At the ML-r²SCAN and r²SCAN+rVV10 level, HgZnSe2 [I-42d] shows an electronic part of the relative permittivity (εel) of 9.0.

At the ML-r2SCAN meta-GGA level, ZnInCrSe4 [Imma, orthorhombic] (temperature: 300) shows an isotropic average of the lattice thermal conductivity tensor at 300 K without isotopic disorder (phonon Boltzmann equation, r2SCAN meta-GGA) of 5.4 W/(m K).

At the ML-HSE06 hybrid DFT level, AlNbCl8 [Cmcm, orthorhombic] shows an estimated band gap of 3.26 eV.

At the ML-r2SCAN meta-GGA level, v_O⁰ in Ti15Al12V5O4 [Fddd, orthorhombic] (O-rich conditions) shows a defect formation enthalpy ΔHf of 5.87 eV.

At the ML-r²SCAN+rVV10 level, the TaN-terminated TaN(10−11) (tungsten carbide type)/Rh(111) interface (remark: this method failed a lab check) shows a W_sep of 4.20 J/m2.

At the ML-HSE06 with spin–orbit coupling level, Al0.125Ga0.875As/GaAs0.3125P0.6875 on InP(001) (remark: this method failed a lab check) shows a valence band offset Ev(Al0.125Ga0.875As) − Ev(GaAs0.3125P0.6875) of 0.06 eV.

At the ML-r²SCAN+rVV10 with HSE06 band edges level, an AlF3(0001)/WSe2(0001) stack shows a valence band offset Ev(AlF3) − Ev(WSe2) of -7.25 eV.

At the ML-r²SCAN+rVV10 level, amorphous Si54Ti27La15Zr4 oxide (remark: a learned potential made the glass) shows a tensile modulus of 76 GPa.

According to ML-HSE06 with spin–orbit coupling, the In0.5Al0.5As0.5Sb0.5–AlAs0.0625Sb0.9375 heterointerface, strained to GaSb (001) (remark: this method failed a lab check) has a valence band offset Ev(In0.5Al0.5As0.5Sb0.5) − Ev(AlAs0.0625Sb0.9375) of -0.05 eV.

According to ML-r2SCAN meta-GGA, the (1 3 0) facet of CaHf4C5 [I4/m, tetragonal] has a surface energy γ of 1.54 J/m2.

At the ML-r2SCAN meta-GGA level, V_Si⁰ in iron disilicide (FeSi2) [Cmce, orthorhombic] (Si-rich conditions) shows a defect formation enthalpy ΔHf of 2.76 eV.

According to ML-r²SCAN+rVV10, amorphous Ti60Ta40 oxide (remark: a learned potential made the glass) has a gravimetric density of 5.71 g/cm^3.

At the ML-r²SCAN+rVV10 level, Sr9TaCl10F13 [P-1, triclinic] shows an electron band mass of 28 m0.

At the ML-r²SCAN+rVV10 with HSE06 band edges level, monolayer SnS2 on Ru(11-20) (remark: this method failed a lab check) shows an n-type SBH of 0.73 eV.

At the ML-r2SCAN meta-GGA level, the dilute limit of Sn doping in silver (Ag) shows a solution energy relative to the elemental solute of 0.04 eV.

At the ML model of a dielectric-dependent hybrid with spin–orbit coupling level, the β-Al1.5In0.25Ga0.25O3–β-Al1.25Ga0.75O3 heterointerface, strained to β-Al1.25In0.25Ga0.5O3 (001) (remark: this method failed a lab check) shows a conduction band offset Ec(β-Al1.25Ga0.75O3) − Ec(β-Al1.5In0.25Ga0.25O3) of 0.26 eV.

According to ML-r²SCAN+rVV10 with HSE06 band edges, Pna21 BiInO3(110) on P-1 Bi4O7(010) has a valence band offset Ev(BiInO3) − Ev(Bi4O7) of -0.29 eV.

According to ML-r2SCAN meta-GGA, InAlAs2(001) with a HfRu overlayer has an interface energy per unit area of 0.99 J/m2.

At the ML-r²SCAN with HSE06 band edges level, TaPd2 on Ga2AsSb(110) (remark: this method failed a lab check) shows an n-type SBH of 0.12 eV.

According to ML-r2SCAN meta-GGA, TmRu4B4 [P42/n] has a compression modulus of 258 GPa.

According to ML-r²SCAN+rVV10, Y4GeSb2 [I4/mmm, tetragonal] has a shear modulus of 35.7 GPa.

At the ML-r2SCAN meta-GGA level, Ca2BiTaO6 [P-1, triclinic] (temperature: 300) shows an isotropic average of the lattice thermal conductivity tensor at 300 K without isotopic disorder (phonon Boltzmann equation, r2SCAN meta-GGA) of 2.13 W/(m K).

According to ML-r²SCAN+rVV10, amorphous Hf41Al40Zr19 oxynitride with 16% N (remark: a learned potential made the glass) has a gravimetric density of 6.69 g/cm^3.

According to ML-r2SCAN meta-GGA, HfO2 covered by SrIr (remark: a learned potential made the glass) has an unrelaxed interfacial separation energy per unit area of 2.41 J/m2.